Properties predicted by machine learning for possibly hypothetical materials (not first-principles results).

## Al₂GeMgP₄ (Pmn2₁, #31)
ML-r2SCAN+rVV10 results
shear modulus: 42.0 GPa

## CaIrMnP₂ (I4̄m2, #119)
ML-r²SCAN results
shear modulus: 56 GPa

## Fe₂Ga₂O₇S₇Sm₆ (P1, #1)
ML-r²SCAN results
shear modulus: 43.9 GPa

## AlCo₂OSi₂ (P4̄m2, #115)
ML-r²SCAN results
shear modulus: 78 GPa

## Ca₂N₂Zn (I4/mmm, #139)
ML-r²SCAN results
shear modulus: 48.5 GPa

## AlRe₂Si₃ (P4mm, #99)
ML-r²SCAN results
shear modulus: 166 GPa

## Ir4BeGa3 (P4/mmm)
ML-r²SCAN results
shear modulus: 109 GPa

## TbNi6Si4 (P-6m2)
ML-r²SCAN results
shear modulus: 80 GPa

## CoIrPd₈ (Cm, #8)
ML-r²SCAN results
shear modulus: 66 GPa

## CuHfS₄Ta (P3m1, #156)
ML-r2SCAN+rVV10 results
shear modulus: 39.1 GPa

## LaLu₃O₆ (C2, #5)
ML-r²SCAN results
shear modulus: 62 GPa

## Cu₁₁Hg₄Sn₅Te₂₀ (I4̄2m, #121)
ML-r²SCAN results
shear modulus: 19.6 GPa

## Ge₃NiSn (P3₁21, #152)
ML-r²SCAN results
shear modulus: 40.1 GPa

## Hf₃Mn₂Pt (P4/mmm, #123)
ML-r²SCAN results
shear modulus: 83 GPa

## BaSrSc8Ni6Ge2 (P4mm)
ML-r²SCAN results
shear modulus: 30.0 GPa

## HgLi₂O₅SiSn (P1̄, #2)
ML-r²SCAN results
shear modulus: 22.9 GPa